LaPdAs6 (101) (P4/mmm) by an ML model of the study of adsorption in HSE06 (starting from r2SCAN's structures) -> adsorption energy of CO by HSE06 -0.60 eV
Sc3TiO2N2 (10-11) (R-3m) by ML-RPBE -> adsorption energy of N by RPBE -1.14 eV
TaFe2Rh (P4/mmm), (001) surface by ML-RPBE -> adsorption energy of H by RPBE -0.50 eV
Sb4GaSnC2 (P-6m2), (0001) surface by ML-DFT-r2SCAN -> adsorption energy of CO by r2SCAN -0.16 eV
Zr6Au5 (001) (Immm) by an ML model of the study of adsorption in HSE06+D4 (starting from r2SCAN's structures) -> adsorption energy of CO by HSE06+D4 -2.67 eV
PbNbS2 (0001) (P6_3/mmc) by ML-RPBE -> adsorption energy of H by RPBE 0.45 eV
LaAu11Al (110) (C2/m) by ML-RPBE -> adsorption energy of H by RPBE 0.03 eV
CuZn2InS4 (102) (I-42m) by an ML model of the study of adsorption in HSE06+D4 (starting from r2SCAN+rVV10's structures) -> adsorption energy of S by HSE06+D4 0.68 eV
Co6La2B (111) (Fm-3m) by ML-RPBE -> adsorption energy of N by RPBE -1.16 eV
NiRu8 (103) (I4/mmm) by ML-DFT-r2SCAN -> adsorption energy of O by r2SCAN -0.69 eV
FeIrTe4 (110) (P2_1/c) by ML-DFT-r2SCAN -> adsorption energy of N by r2SCAN 1.34 eV
Zn3FeCuPd3Rh12 (001) (P-4m2) by ML-RPBE -> adsorption energy of O by RPBE 0.79 eV
YSe (0001) (P-3m1) by ML-RPBE -> adsorption energy of H by RPBE -0.86 eV
TaCuPtRh (010) (Pmmn) by an ML model of the study of adsorption in HSE06+D4 (starting from r2SCAN+rVV10's structures) -> adsorption energy of H by HSE06+D4 -0.72 eV
Sn5Ni4 (130) (I4/m) by ML-RPBE -> adsorption energy of H by RPBE 0.01 eV
CaCoP (210) (P2_13) by an ML model of the study of adsorption in HSE06 (starting from r2SCAN's structures) -> adsorption energy of H by HSE06 -0.78 eV
Cs2OsF6 (11-20) (P-3m1) by an ML model of the study of adsorption in HSE06+D4 (starting from r2SCAN+rVV10's structures) -> adsorption energy of CO by HSE06+D4 -0.87 eV
CsRu9Ag6S2 (116) (P-4m2) by ML-RPBE -> adsorption energy of H by RPBE -0.24 eV
TmTi6Zn10GaCu3 (11-20) (P6_3mc) by ML-DFT-r2SCAN -> adsorption energy of O by r2SCAN -2.96 eV
Ti2MnZr3 (013) (P2_12_12_1) by ML-DFT-r2SCAN -> adsorption energy of O by r2SCAN -3.66 eV
Ta3Te (110) (Pm-3n) by an ML model of the study of adsorption in HSE06+D4 (starting from r2SCAN's structures) -> adsorption energy of S by HSE06+D4 -3.45 eV
CdInAsTe (10-12) (P-6m2) by an ML model of the study of adsorption in HSE06 (starting from r2SCAN+rVV10's structures) -> adsorption energy of O by HSE06 1.42 eV
Fe4ZnPd (11-2) (C2/m) by ML-RPBE -> adsorption energy of H by RPBE -0.50 eV
PuNi3-type YIr3 (0001) by ML-RPBE -> adsorption energy of N by RPBE -0.53 eV